Neural-network predictions for known or invented materials

amorphous As33Ga8Te33S26 was studied in ML-r2SCAN+D3 (remark: a learned potential made the glass), where its form. energy equals -0.1 eV per atom.

Within ML-r2SCAN+D3, a-Se₀.₈₂Si₀.₁₂Te₀.₀₆ (remark: a learned potential made the glass) is found to have a form. energy of -0.1 eV per atom.

Within ML-r2SCAN+D3, a-S₀.₆₅Ge₀.₂₃Si₀.₁₂ (remark: a learned potential made the glass) is found to have a form. energy of -0.4 eV per atom.

a-Ge₀.₈₃Sc₀.₁₅Y₀.₀₂O₁.₉₁ was studied in ML-DFT-r2SCAN (remark: a learned potential made the glass), where its form. energy equals -2.3 eV per atom.

a-Al₀.₆₅Ge₀.₃₅O₁.₆₈ was studied in ML-DFT-r2SCAN (remark: a learned potential made the glass), where its form. energy equals -2.7 eV per atom.

amorphous magnesium silicon lanthanum oxynitride (Si/(Mg+Si+La) = 0.15, La/(Mg+Si+La) = 0.04, N/(N+O) = 0.39) was studied in ML-DFT-r2SCAN (remark: a learned potential made the glass), where its form. energy equals -2.0 eV per atom.

a-Se-Ga (20 at.% Ga, balance Se) was studied in ML-r2SCAN+D3 (remark: a learned potential made the glass), where its form. energy equals -0.2 eV per atom.

Within ML-DFT-r2SCAN, a-La₀.₄₈Si₀.₂₉Al₀.₂₃O₁.₆₅ (remark: a learned potential made the glass) is found to have a form. energy of -3.4 eV per atom.

Within ML-DFT-r2SCAN, amorphous Si65Sc30Y5 oxynitride with 17% N (remark: a learned potential made the glass) is found to have a form. energy of -2.8 eV per atom.

Within ML-r2SCAN+D3, a-As₀.₃₃Se₀.₃₂S₀.₂₂Si₀.₁₃ (remark: a learned potential made the glass) is found to have a form. energy of -0.2 eV per atom.

amorphous silicon aluminum oxynitride (Al/(Si+Al) = 0.14, N/(N+O) = 0.24) was studied in ML-DFT-r2SCAN (remark: a learned potential made the glass), where its form. energy equals -2.4 eV per atom.

amorphous Ge20Si8S72 was studied in ML-r2SCAN+D3 (remark: a learned potential made the glass), where its form. energy equals -0.3 eV per atom.